Estimated by a model fitted to DFT

{"compound": "Ru(0001) on Ta-ended Ta2B(001) (CuAl2 structure)", "method": "estimated r²SCAN+rVV10", "remark": "this method has passed no lab check, and failed one on pairs that react", "work of separation [J m-2]": 5.88}